Surrogate-model predictions

[estimated HSE06] 2H-WS2, Ba substituting for W directly beside a single Zn atom replacing W: energy released by the reaction Ba_W(0) + Zn_W(-1) → Ba_W–Zn_W(-1) = 1.45 eV